| crystal | method | remark | result |
|---|---|---|---|
| In0.1875Al0.8125As0.5P0.5/AlAs1−xSbx (x = 0.0625) heterojunction, pseudomorphic on AlAs(001) | ML-HSE06 with spin–orbit coupling | this method failed a lab check | valence-band offset (In0.1875Al0.8125As0.5P0.5 minus AlAs0.9375Sb0.0625) -0.26 eV |
| Ge/Si0.875Ge0.125 on Ge(110) | ML-HSE06 with spin–orbit coupling | this method failed a lab check | valence-band offset (Ge minus Si0.875Ge0.125) 0.50 eV |
| gallium antimonide/GaAs1−xSbx (x = 0.375) heterojunction, pseudomorphic on InP(001) | ML-HSE06 with spin–orbit coupling | this method failed a lab check | valence-band offset (GaSb minus GaAs0.625Sb0.375) 0.48 eV |
| CdS1−xTex (x = 0.9375)/In0.125Al0.6875Ga0.1875Sb heterojunction, pseudomorphic on InAs0.6875P0.3125(001) | ML-HSE06 with spin–orbit coupling | this method failed a lab check | valence-band offset (CdS0.0625Te0.9375 minus In0.125Al0.6875Ga0.1875Sb) -0.41 eV |
| In0.75Al0.25P/GaAs0.5Sb0.5 on InP(110) | ML-HSE06 with spin–orbit coupling | this method failed a lab check | valence-band offset (In0.75Al0.25P minus GaAs0.5Sb0.5) -0.90 eV |
| In0.75Ga0.25As0.5625P0.4375/InxGa1−xP (x = 0.9375) heterojunction, pseudomorphic on In0.5Al0.5As(001) | ML-HSE06 with spin–orbit coupling | this method failed a lab check | valence-band offset (In0.75Ga0.25As0.5625P0.4375 minus In0.9375Ga0.0625P) 0.27 eV |
| Zn0.875Cd0.0625Mg0.0625S/GaAs1−xPx (x = 0.4375) heterojunction, pseudomorphic on GaP(001) | ML-HSE06 with spin–orbit coupling | this method failed a lab check | valence-band offset (Zn0.875Cd0.0625Mg0.0625S minus GaAs0.5625P0.4375) -1.52 eV |
| In0.125Al0.875As/MgS0.625Se0.125Te0.25 on GaAs(110) | ML-HSE06 with spin–orbit coupling | this method failed a lab check | valence-band offset (In0.125Al0.875As minus MgS0.625Se0.125Te0.25) 0.92 eV |
| In0.375Ga0.625As0.8125Sb0.1875/AlxGa1−xAs (x = 0.5625) heterojunction, pseudomorphic on InP(001) | ML-HSE06 with spin–orbit coupling | this method failed a lab check | valence-band offset (In0.375Ga0.625As0.8125Sb0.1875 minus Al0.5625Ga0.4375As) 0.36 eV |
| cadmium sulfide/InxAl1−xAs (x = 0.625) heterojunction, pseudomorphic on In0.375Al0.625As(001) | ML-HSE06 with spin–orbit coupling | this method failed a lab check | valence-band offset (CdS minus In0.625Al0.375As) -1.30 eV |
| InxGa1−xAs (x = 0.5625)/AlxGa1−xSb (x = 0.125) heterojunction, pseudomorphic on InAs(001) | ML-HSE06 with spin–orbit coupling | this method failed a lab check | valence-band offset (In0.5625Ga0.4375As minus Al0.125Ga0.875Sb) -0.40 eV |
| Si1−xGex (x = 0.25)/Si1−xGex (x = 0.84375) heterojunction, pseudomorphic on Si(001) | ML-HSE06 with spin–orbit coupling | this method failed a lab check | valence-band offset (Si0.75Ge0.25 minus Si0.15625Ge0.84375) -0.63 eV |
| In0.5Al0.125Ga0.375As/gallium antimonide heterojunction, pseudomorphic on AlSb(110) | ML-HSE06 with spin–orbit coupling | this method failed a lab check | valence-band offset (In0.5Al0.125Ga0.375As minus GaSb) -0.48 eV |
| InAs0.1875P0.375Sb0.4375/AlxGa1−xSb (x = 0.375) heterojunction, pseudomorphic on GaSb(110) | ML-HSE06 with spin–orbit coupling | this method failed a lab check | valence-band offset (InAs0.1875P0.375Sb0.4375 minus Al0.375Ga0.625Sb) -0.15 eV |
| gallium arsenide/Al0.5625Ga0.4375As0.4375Sb0.5625 heterojunction, pseudomorphic on GaAs(001) | ML-HSE06 with spin–orbit coupling | this method failed a lab check | valence-band offset (GaAs minus Al0.5625Ga0.4375As0.4375Sb0.5625) -0.49 eV |
| Hg0.1875Zn0.3125Cd0.5S/In0.0625Al0.9375As0.6875P0.3125 on Al0.5625Ga0.4375As(001) | ML-HSE06 with spin–orbit coupling | this method failed a lab check | valence-band offset (Hg0.1875Zn0.3125Cd0.5S minus In0.0625Al0.9375As0.6875P0.3125) -0.76 eV |
| indium arsenide/InxAl1−xAs (x = 0.4375) heterojunction, pseudomorphic on In0.3125Al0.6875Sb(001) | ML-HSE06 with spin–orbit coupling | this method failed a lab check | valence-band offset (InAs minus In0.4375Al0.5625As) 0.07 eV |
| InxGa1−xAs (x = 0.9375)/Cd0.8125Mg0.1875S0.4375Se0.5625 heterojunction, pseudomorphic on GaSb(001) | ML-HSE06 with spin–orbit coupling | this method failed a lab check | valence-band offset (In0.9375Ga0.0625As minus Cd0.8125Mg0.1875S0.4375Se0.5625) 1.06 eV |
| ZnSe0.5625Te0.4375/GaAs0.875P0.125 on GaAs(110) | ML-HSE06 with spin–orbit coupling | this method failed a lab check | valence-band offset (ZnSe0.5625Te0.4375 minus GaAs0.875P0.125) -0.21 eV |
| InxAl1−xP (x = 0.625)/Al0.5625Ga0.4375As0.5625P0.4375 heterojunction, pseudomorphic on Ge(110) | ML-HSE06 with spin–orbit coupling | this method failed a lab check | valence-band offset (In0.625Al0.375P minus Al0.5625Ga0.4375As0.5625P0.4375) -0.13 eV |
| In0.125Ga0.875As0.6875P0.3125/InxGa1−xAs (x = 0.25) heterojunction, pseudomorphic on GaAs(001) | ML-HSE06 with spin–orbit coupling | this method failed a lab check | valence-band offset (In0.125Ga0.875As0.6875P0.3125 minus In0.25Ga0.75As) -0.21 eV |
| InxAl1−xAs (x = 0.6875)/InxGa1−xP (x = 0.9375) heterojunction, pseudomorphic on InAs0.75P0.25(001) | ML-HSE06 with spin–orbit coupling | this method failed a lab check | valence-band offset (In0.6875Al0.3125As minus In0.9375Ga0.0625P) 0.16 eV |
| Mg0.125Cd0.125Zn0.75O/InxGa1−xN (x = 0.3125) heterojunction, pseudomorphic on Al0.9375Ga0.0625N(0001) | ML-HSE06 with spin–orbit coupling | this method failed a lab check | valence-band offset (Mg0.125Cd0.125Zn0.75O minus In0.3125Ga0.6875N) -0.32 eV |
| In0.6875Ga0.3125As0.5625Sb0.4375/In0.625Ga0.375As0.5625Sb0.4375 on GaSb(001) | ML-HSE06 with spin–orbit coupling | this method failed a lab check | valence-band offset (In0.6875Ga0.3125As0.5625Sb0.4375 minus In0.625Ga0.375As0.5625Sb0.4375) 0.02 eV |
| In0.6875Al0.3125As0.6875P0.3125/In0.9375Ga0.0625As0.5Sb0.5 heterojunction, pseudomorphic on InAs(001) | ML-HSE06 with spin–orbit coupling | this method failed a lab check | valence-band offset (In0.6875Al0.3125As0.6875P0.3125 minus In0.9375Ga0.0625As0.5Sb0.5) -0.61 eV |
| zinc telluride/AlxGa1−xAs (x = 0.625) heterojunction, pseudomorphic on InP(001) | ML-HSE06 with spin–orbit coupling | this method failed a lab check | valence-band offset (ZnTe minus Al0.625Ga0.375As) 0.26 eV |
| AlAs1−xPx (x = 0.125)/Al0.375Ga0.625As0.9375Sb0.0625 heterojunction, pseudomorphic on AlAs(001) | ML-HSE06 with spin–orbit coupling | this method failed a lab check | valence-band offset (AlAs0.875P0.125 minus Al0.375Ga0.625As0.9375Sb0.0625) -0.54 eV |
| InAs/Si0.1875Ge0.8125 on Si0.5Ge0.5(001) | ML-HSE06 with spin–orbit coupling | this method failed a lab check | valence-band offset (InAs minus Si0.1875Ge0.8125) -0.02 eV |
| In0.6875Al0.3125As0.375Sb0.625/aluminum antimonide heterojunction, pseudomorphic on InAs0.625Sb0.375(001) | ML-HSE06 with spin–orbit coupling | this method failed a lab check | valence-band offset (In0.6875Al0.3125As0.375Sb0.625 minus AlSb) 0.11 eV |
| germanium/In0.125Al0.875As0.4375Sb0.5625 heterojunction, pseudomorphic on InP(001) | ML-HSE06 with spin–orbit coupling | this method failed a lab check | valence-band offset (Ge minus In0.125Al0.875As0.4375Sb0.5625) 0.60 eV |
| Al0.6875Ga0.3125As0.375Sb0.625/ZnxMg1−xSe (x = 0.1875) heterojunction, pseudomorphic on InP(001) | ML-HSE06 with spin–orbit coupling | this method failed a lab check | valence-band offset (Al0.6875Ga0.3125As0.375Sb0.625 minus Zn0.1875Mg0.8125Se) 2.04 eV |
| indium phosphide/In0.5Al0.5As0.125P0.875 heterojunction, pseudomorphic on GaAs(110) | ML-HSE06 with spin–orbit coupling | this method failed a lab check | valence-band offset (InP minus In0.5Al0.5As0.125P0.875) 0.39 eV |